Estimates from a network trained on simulations.

Q: What does ML-r²SCAN give for Al2Nb8W in C2/m?
A: The C33 is 257 GPa.